Rough figures, taken from calculations and perturbed at random

alpha-Al2O3 in R-3c, complex of F replacing an O atom and a H interstitial | approximate HSE06 | binding energy (positive if they attract) (F_O(-1) + H_i(-1) → F_O–H_i(-2)) 0.82 eV
monoclinic ZrO2 in P21/c, C on O's site next to Sr on Zr's site | approximate HSE06 (remark: C_O–Sr_Zr(+4) is lower with its parts further apart; the host may rearrange around C_O–Sr_Zr(+4); C_O–Sr_Zr(+4) may not be converged) | +4/+2 transition level relative to the CBM (downward) 2.41 eV
rutile SnO2, F on the O site next to an In atom occupying a Sn site | approximate HSE06 | neutral binding energy 2.62 eV
HfO2 in Pca21, nearest-neighbour configuration of an extra H atom between lattice sites and N at a site normally held by O | approximate HSE06 | neutral complex dissociation energy 5.09 eV
HfZrO4 in Pc, La_Zr-N_O complex, an ordered alloy | approximate HSE06 | binding energy (positive if they attract) (La_Zr(-1) + N_O(+1) → La_Zr–N_O(0)) 0.26 eV
w-AlN, interstitial H beside a missing N atom | approximate HSE06 | binding energy (positive if they attract) (between neutral defects) 2.85 eV
wurtzite GaN, substitutional S on the N site directly beside an empty Ga lattice site | approximate HSE06 (remark: S_N–v_Ga can rearrange into a lower defect) | -1/-2 level relative to the VBM 2.43 eV
Ga2O3 in C2/m, migration of interstitial Co, β-phase, charge +3 | approximate r2SCAN (remark: r2SCAN's barrier changed by -0.31 eV from the smaller supercell to the larger, so it may not be converged in the cell's size; At the highest saddle the closed shell isn't the lowest electronic state; If the spin changes on the way, to 4 unpaired electrons, the barrier in r2SCAN in the smaller cell could be as low as 1.05 eV; In r2SCAN, in the smaller cell, this record's own spin lies at only 0.96 eV at the highest saddle of the path with 4 unpaired electrons; If the spin changes on the way, to 2 unpaired electrons, the barrier in r2SCAN could be as low as 0.83 eV; If the spin changes on the way, to 2 unpaired electrons, the barrier in HSE06 could be as low as 0.78 eV; In r2SCAN, in the smaller cell, this record's own spin lies at only 0.80 eV at the highest saddle of the path with 2 unpaired electrons) | migration barrier (along [0 1 0]) 2 eV
wurtzite ZnO, Li_Zn-S_O complex | approximate HSE06 (remark: Li_Zn probably holds its hole too weakly here; the host may rearrange around S_O(+2)) | charge-conserving binding energy for Li_Zn(-1) + S_O(+2) → Li_Zn–S_O(+1) 1.66 eV
InGaZnO4 in P2/m, missing O atom beside Ga in place of one Zn atom, an ordered alloy | approximate HSE06 | association energy for Ga_Zn(+1) + v_O(0) → Ga_Zn–v_O(+1) -0.24 eV
α-quartz SiO2, substitutional As on the Si site immediately neighbouring Sn substituting for Si | approximate HSE06 | binding energy for As_Si(+1) + Sn_Si(0) → As_Si–Sn_Si(+1) 0.07 eV
4H-SiC in P63mc, P on Si's site next to interstitial C | approximate HSE06 | location of ε(+1/0) above the valence band edge 1.61 eV